Rough figures, taken from calculations and perturbed at random.

Method: approximate HSE06 + SOC; property: electron barrier from the first layer into the second; structure: In0.6875Al0.3125As0.75P0.25/In0.9375Ga0.0625P, pseudomorphic on InP(001); value: -0.11 eV.
The entry for Pm-3m Ti3AlN(111) on P-3m1 HfS2(0001) (remark: this method failed a lab check: a barrier's change between two metals on one substrate) records the approximate r2SCAN+rVV10 with HSE06 band edges hole barrier as 1.49 eV.
Note on Al on Sn's site next to N on O's site in rutile SnO2 (P42/mnm) (remark: Al_Sn–N_O(+3) has rearranged away from the named sites): metastable transition level above valence band (+3/+2) with approximate r2SCAN is 0.52 eV.
This section concerns the tetragonal GeO2(110)/orthorhombic LaLuO3(001) heterojunction, whose conduction offset (film less substrate) in approximate r2SCAN+rVV10 with HSE06 band edges is -3.6 eV.
Approximate HSE06 predicts the metastable transition level below conduction band (-1/-2) for Si replacing La neighboring Ge replacing La in hexagonal La2O3 to be 0.96 eV.
For N replacing O neighboring Mo replacing In in bixbyite In2O3 (No. 206), approximate r2SCAN gives the binding energy (positive if they attract) (Mo_In(+2) + N_O(0) → Mo_In–N_O(+2)) as 2.2 eV.
Approximate r2SCAN vacancy formation energy for diffusion of Nb-site vanadium via Nb vacancies in Nb (No. 229, bcc): 2.66 eV.
In the approximate HSE06 description of diffusion of Zn-site Ti via Zn vacancies in SeZn (No. 216, zinc-blende, q = 0), the top of the highest hop in which the guest moves is 0.56 eV.
